Output of a DFT surrogate for real and hypothetical materials.

Task: estimate the ML-r2SCAN+rVV10 with HSE06 band edges result for the ML InSe/PdTe$_{2}$ interface (remark: this method failed a lab check).
Answer: electron injection barrier 0.66 eV

Q: What does ML-r2SCAN+rVV10 give for H(O$_{2}$)$_{4}$(01$\bar{1}$2) (#166)?
A: The E$_{surf}$ is 0.17 J m-2.

Task: estimate the ML-r2SCAN meta-GGA result for Ca$_{2}$CuZn$_{3}$ (#69).
Answer: E$_{form}$ -0.23 eV atom⁻¹

Q: What does ML-r2SCAN meta-GGA give for Sc4Nb4F27 (I4/mmm)?
A: The unscreened plasma frequency is 0.73 eV.